Q: What does ML-HSE06 give for Br5 Cd1 Ge1 I5 In2 Sr4 (space group I-4m2)?
A: The predicted VBM–CBM gap is 1.45 eV.

Q: What does ML-HSE06 give for the Ba2 O4 Sn1 (110) surface (space group P2221) (from the bulk band edges)?
A: The ionization potential (IP) is 5.45 eV.

Task: estimate the ML-PBEsol result for Co2 Fe4 Hf1 Si3 (space group P3).
Answer: electrical resistivity at 300 K 105 micro-ohm cm

Task: estimate the ML-r2SCAN result for the (01-11) surface of Ba3Mn4Hg2As4 (space group P-3m1).
Answer: surface energy per unit area 0.55 J/m²

Task: estimate the ML-r2SCAN result for KNd6TlTe4 (space group P4332).
Answer: shear modulus G 27.4 GPa

Q: What does ML-r2SCAN with HSE06 band edges give for AlGaN2(000-1) covered by RhSn2 (remark: this method failed a lab check)?
A: The n-type SBH is 2.63 eV.

Task: estimate the ML-r2SCAN, quasi-harmonic to first order result for Co14 Ga1 Ni5 Pt6 W2 (space group Immm).
Answer: direction-averaged linear expansion coefficient αL(300 K) computed with the r2SCAN functional 10.6 ppm/°C

Q: What does ML-r2SCAN, quasi-harmonic to first order give for RbTaO3 (space group P63/mmc)?
A: The direction-averaged linear expansion coefficient αL(300 K) computed with the r2SCAN functional is 11.5 ppm/°C.